- orthorhombic Al₁₆Sb₂As₇P₇ in #69: ML-r²SCAN modulus of rigidity 42.5 GPa
- amorphous La64Zr22Hf14 oxide: ML-r2SCAN+rVV10 (remark: a learned potential made the glass) volumetric mass density 6.50 g cm⁻³